Every entry in this file is a machine-learned estimate of what the listed functional would return, not a calculated or measured result. Some random noise has been added.

In the case of substitutional In where Sc (hcp) meets Ge(110) (remark: an idealized interface), the energy of segregation (dopant at the optimal interface site minus dopant in the semiconductor) from estimated r2SCAN is about -1.2 eV.
As for a defect pair in HfSiO4 with Ti on the Hf sublattice next to Be on the Si sublattice, the pair dissociation energy (energy needed to split the neutral pair into isolated neutral defects) with estimated HSE06 comes out at about 1.07 eV.
System: a pair of adjacent defects in SnO comprising vanadium substituting for Sn and a single P atom replacing O; functional: estimated HSE06; neutral-state binding energy: about 0.8 eV.
The estimated r2SCAN value of the bulk-to-interface segregation energy for a single Bi atom replacing Si at the boundary between SiGe(001) and a film of AuGa (relaxed from COD 9008926) (remark: an idealized interface) is about -1.8 eV.
The estimated HSE06 value of the binding energy (energy released when two neutral defects form a neutral pair) for a single Au interstitial next to one Au atom in an interstitial position in SiGe, ordered as zinc blende (the real alloy is random) is 1.5 eV.
Estimated HSE06 | one Cu atom in an interstitial position and interstitial Nb in adjacent positions in the HfSiO4 lattice | binding energy (cost of moving the two defects far apart, all species neutral) | 0.2 eV
Checked the estimated r2SCAN+rVV10 relaxed work of separation (cost per unit area of detaching the film, with the impurity on the more favourable face) for a layer of Ga(010) on a substrate of BeO(11-20) (wurtzite structure) with a sheet density of 2.0e14 N atoms per cm² sandwiched between them (remark: this method failed a lab check: a work of adhesion's change between two substrates) and got about 0.8 J/m².
[estimated HSE06] The pair binding energy for Mn at an interstitial site and Li at an interstitial site side by side in silicon (remark: all defects neutral) is 0.7 eV.
This section concerns a complex of one vacancy and one Mg and two Zn on adjoining lattice sites in germanium, whose full dissociation energy (cost of separating the cluster into a vacancy and individual dopants, all neutral) in estimated HSE06 is 3.43 eV.
Next is a layer of NiAl(110) on a substrate of VB(101) (CrB structure) with 4.4e14 F atoms per square centimetre sandwiched between them (remark: this method has passed no lab check, and failed one on pairs that react), where estimated r2SCAN+rVV10 puts the relaxed interfacial work of separation at about 2.08 J/m2.
The estimated HSE06 number for the total binding energy of a vacancy whose nearest neighbours include one N and two In in Si (remark: all defects neutral) is 5.8 eV.
With estimated HSE06, the neutral-pair binding energy (positive when the pair is more stable than its separate neutral parts) for a pair of adjacent defects in germanium comprising Pt at a site normally held by Ge and Mo on the Ge sublattice is about 0.5 eV.
In this work, the segregation energy per dopant atom for the B_i defect at the interface between GdSi2 and Ge(111) (remark: an idealized interface) at the estimated r2SCAN level is about -3.2 eV.
Turning to the Be-on-Si substitution at the Au (fcc)/Si(110) interface (remark: an idealized interface), the estimated r2SCAN interfacial dopant segregation energy amounts to -1.5 eV.
